These calculated values have been blurred a little, so none is exact

At the approximate HSE level, silicon incorporated on the hafnium sublattice neighboring niobium incorporated on the hafnium sublattice (Si(Hf)–Nb(Hf)) in m-HfO2 shows a transition level above valence band (-2/-3) of 5.1 eV.